None of the values below was calculated or measured; each is a machine-learned estimate of what the named method would yield. Some random noise has been added.

ML-estimated DFT (r2SCAN) | an extra Pd atom between lattice sites in the interfacial region of Pt/Ge(111) (remark: an idealized interface) | interface segregation energy (referenced to the dopant inside the semiconductor, negative if the best interface site attracts it) | -1.24 eV
Result for Si substituting for Ge at the Er₅Si₃/Ge(001) interface (remark: an idealized interface), ML-estimated DFT (r2SCAN) level, segregation energy (energy change on moving the dopant from inside the semiconductor to its most stable interface site): -0.1 eV.
Density functional theory with ML-estimated DFT (r2SCAN) puts the dopant segregation energy (positive if the dopant prefers the semiconductor interior to every interface site) for an interface between Yb₃Ge₅ and Si(111) containing one Mo atom in an interstitial position (remark: an idealized interface) at -1.0 eV.
This section concerns the Al-on-Si substitution at the buried interface of La₃In-covered SiGe(110) (remark: an idealized interface), whose segregation energy per atom (most stable interface position minus a position inside the semiconductor) in ML-estimated DFT (r2SCAN) is -0.70 eV.
The ML-estimated DFT (r2SCAN) functional places the energy of segregation (dopant at the optimal interface site minus dopant in the semiconductor) for an interface between YSb and Ge(001) containing an extra Al atom between lattice sites (remark: an idealized interface) at -2.53 eV.
The ML-estimated DFT (r2SCAN) functional places the bulk-to-interface transfer energy (dopant energy at the best interface site minus that in the semiconductor) for the LaGe/Si(110) heterointerface hosting a single Sc interstitial (remark: an idealized interface) at -2.4 eV.
For the Al_Ge substitutional defect at the interface of Ru on Ge(001) (remark: an idealized interface), the ML-estimated DFT (r2SCAN) minimum segregation energy (interface minus semiconductor interior, at the most favourable site) is -1.2 eV.
The segregation energy per atom (most stable interface position minus a position inside the semiconductor) for substitutional Sn on the Ge site in the interfacial region of Rh/Ge(110) (remark: an idealized interface), according to ML-estimated DFT (r2SCAN), is -0.5 eV.
Question: For FeCo₂Si on Si(110) with one Te atom in place of a host Si atom at the interface (remark: an idealized interface), what is the bulk-to-interface segregation energy in ML-estimated DFT (r2SCAN)? Answer: -1.54 eV.
The ML-estimated DFT (r2SCAN) result for the segregation energy (energy change on moving the dopant from inside the semiconductor to its most stable interface site) of Bi on the Si sublattice at the buried interface of LaGe-covered Si(111) (remark: an idealized interface) is about -2.16 eV.
The table lists the ML-estimated DFT (r2SCAN) interfacial dopant segregation energy for Ti at an interstitial site at the boundary between Si(001) and a film of VN (rock salt) (remark: an idealized interface) as about -2.0 eV.
Next is the Hf₂Pd/Si(001) heterointerface hosting substitutional S on the Si site (remark: an idealized interface), where ML-estimated DFT (r2SCAN) puts the segregation energy per dopant atom at -1.9 eV.
The ML-estimated DFT (r2SCAN) data give the dopant segregation energy (best interface site relative to the semiconductor interior, negative if the interface is preferred) for Sb on Si(001) with the S_Si substitutional defect at the interface (remark: an idealized interface) as -1.9 eV.
With exchange and correlation described by ML-estimated DFT (r2SCAN), the segregation energy (final minus initial energy as the dopant leaves the semiconductor interior for the best interface site) for a single As atom replacing Si at the plane of contact between Mo₃Si and SiGe(110) (remark: an idealized interface) is -0.8 eV.
For the energy of segregation (dopant at the optimal interface site minus dopant in the semiconductor) for a substitutional Bi atom at the plane of contact between PdSi (MnP type) and Ge(001) (remark: an idealized interface), the ML-estimated DFT (r2SCAN) value is -1.72 eV.
